monoclinic Bi2O7Te2 in C2/m, No. 12 | ML-HSE06, of the electrons alone, at long wavelengths | refractive index: 2.1
monoclinic ClO6TlV2 in C2/c, No. 15 | ML-HSE06 | refractive index: 2.0
orthorhombic MoNa2O7Se in Ama2, No. 40 | ML-r²SCAN | refractive index: 1.7
rhombohedral Ba3InS6Y in R-3c, No. 167 | ML-r²SCAN and r²SCAN+rVV10 | refractive index: 2.3
triclinic AlBi2FeO6 in P1, No. 1 | ML-HSE06, on the structure from r²SCAN+U, of the electrons alone, at long wavelengths | refractive index: 2.3
rhombohedral HfMgN2 in R-3m, No. 166 | ML-r²SCAN | refractive index: 2.6
monoclinic NO12Si3Y5 in P21/m, No. 11 | ML-HSE06 | refractive index: 1.8
trigonal magnesium diiodide in P-3m1, No. 164 | ML-r²SCAN and r²SCAN+rVV10 | refractive index: 2.0
Ba2TiOF6 in Cc | ML-HSE06, of the electrons alone, at long wavelengths | refractive index: 1.62
BaSr2V2Se8 in P-1 | ML-HSE06 | refractive index: 2.5
trigonal AcGeNb3O15Sr4 in P3m1, No. 156 | ML-HSE06 | refractive index: 2.1
orthorhombic Fr2Mo3O20Ti5 in Pnc2, No. 30 | ML-r²SCANh, of the electrons alone, at long wavelengths | refractive index: 2.1
BiLiPtO4 in Pmn21 | ML-HSE06 | refractive index: 2.4
tetragonal CuOSY in P4/nmm, No. 129 | ML-HSE06 | refractive index: 2.4
monoclinic barium yttrium oxide in P21, No. 4 | ML-r²SCAN0, of the electrons alone, at long wavelengths | refractive index: 1.9
triclinic GaMo2NiO8 in P1, No. 1 | ML-HSE06 | refractive index: 2.3
monoclinic As2FeInO8 in P2, No. 3 | ML-HSE06, on the structure from r²SCAN+U, of the electrons alone, at long wavelengths | refractive index: 1.9
hexagonal AlCsS2 in P63/mmc, No. 194 | ML-HSE06 | refractive index: 2.0
BaIn2O4 in Pnma | ML-HSE06 | refractive index: 2.0
triclinic Mo4Ni4O32P2Sr3V4 in P-1, No. 2 | ML-r²SCAN+U | refractive index: 2.0
monoclinic O5Sc2Ti in C2/m, No. 12 | ML-r²SCAN | refractive index: 2.1
orthorhombic BaO16Pb3Sc8 in Pcca, No. 54 | ML-r²SCAN, of the electrons alone, at long wavelengths | refractive index: 2.2
Ca2TiSe4 in P2/c | ML-HSE06 | refractive index: 2.6
cubic Hf7O16Si in F-43m, No. 216 | ML-r²SCAN, of the electrons alone, at long wavelengths | refractive index: 2.1